Surrogate-model predictions

We ran ML-predicted DFT-HSE06 on the C_{i}–As_{Si} pair in hafnon (hafnium(IV) silicate) and found that its complex binding energy (As_{Si}^{-} + C_{i}^{3-} -> (As_{Si}–C_{i})^{4-}, energy cost of separating the pair) is -0.02 eV.
When the P_{Si}–Al_{Si} pair in zincblende Si0.5Ge0.5 (alloy in an ordered configuration) is calculated with ML-DFT-HSE06, the complex binding energy (Al_{Si}^{-} + P_{Si}^{+} -> (Al_{Si}–P_{Si})^{0}, energy cost of separating the pair) is 0.31 eV.